Calculated results with some random noise added

{"compound": "fluorite-type nickel disilicide", "space_group": "Fm-3m, cubic", "system": "Mo–vacancy pair moving on the Ni sublattice", "method": "approximate r²SCAN", "remark": "In r2SCAN the search met a form with two or more host atoms on other elements' sites, 2.7 eV under the path's top; The r2SCAN search in 96 sites also met a path whose top is at only about 2.5 eV", "migration energy (Em) for three-dimensional transport [eV]": 2.86}